Machine-learning estimates for known or invented materials.

With ML-r²SCAN+rVV10, we obtain for Bi5Sb7 (Cm) an estimated band gap of 0.00 eV.